Surrogate-model predictions

{"formula": "hexagonal BN", "case": "complex of a fluorine-on-nitrogen substitution and a nickel interstitial defect", "xc": "surrogate hybrid DFT (HSE06)", "remark": "shallow levels aren't counted", "E(2+/1+) - E_VBM [eV]": 1.63}
{"formula": "Ge", "case": "complex of a fluorine substitutional and a fluorine interstitial defect", "xc": "ML-predicted hybrid DFT (HSE06)", "remark": "shallow levels aren't counted", "E(2+/0) - E_VBM [eV]": 0.48}
{"formula": "4H-SiC", "case": "complex of antisite carbon on the silicon sublattice and a palladium-on-silicon substitution", "xc": "surrogate hybrid DFT (HSE06)", "remark": "shallow levels aren't counted", "E(1-/2-) - E_VBM [eV]": 2.52}
{"formula": "GaN", "case": "complex of a magnesium-on-gallium substitution and a gallium vacancy defect", "xc": "ML-predicted hybrid DFT (HSE06)", "remark": "shallow levels aren't counted", "E(2-/3-) - E_VBM [eV]": 2.14}
{"formula": "α-Al2O3", "case": "complex of an iron-on-aluminum substitution and a sodium interstitial defect", "xc": "estimated hybrid DFT (HSE06)", "remark": "shallow levels aren't counted", "E(1-/2-) - E_VBM [eV]": 8.03}
{"formula": "AlN", "case": "complex of a phosphorus-on-nitrogen substitution and a nitrogen self-interstitial", "xc": "surrogate hybrid DFT (HSE06)", "remark": "shallow levels aren't counted", "E(1+/0) - E_VBM [eV]": 2.42}
{"formula": "monoclinic HfO2", "sg": "P21/c", "case": "complex of an arsenic-on-hafnium substitution and an indium-on-hafnium substitution", "xc": "estimated hybrid DFT (HSE06)", "remark": "shallow levels aren't counted", "E(0/2-) - E_VBM [eV]": 3.49}
{"formula": "monoclinic ZrO2", "sg": "P21/c", "case": "I on O's site next to W on Zr's site", "xc": "estimated hybrid DFT (HSE06)", "remark": "shallow levels aren't counted", "E(5+/3+) - E_VBM [eV]": 0.35}
{"formula": "bixbyite In2O3", "case": "complex of a silicon-on-indium substitution and a strontium-on-indium substitution", "xc": "surrogate hybrid DFT (HSE06)", "remark": "shallow levels aren't counted", "E(2+/1+) - E_VBM [eV]": 0.33}
{"formula": "Si", "case": "complex of a fluorine interstitial defect and a vanadium interstitial defect", "xc": "ML-hybrid DFT (HSE06)", "remark": "shallow levels aren't counted", "E(2+/1+) - E_VBM [eV]": 0.05}
{"formula": "beta-Ga2O3", "sg": "C2/m", "case": "complex of a hafnium-on-gallium substitution and a vanadium interstitial defect", "xc": "ML-estimated hybrid DFT (HSE06)", "remark": "shallow levels aren't counted", "E(2+/1+) - E_VBM [eV]": 3.48}
{"formula": "C", "sg": "Fd-3m", "case": "As on C's site next to Se on C's site", "xc": "ML-predicted hybrid DFT (HSE06)", "remark": "shallow levels aren't counted", "E(0/1-) - E_VBM [eV]": 4.49}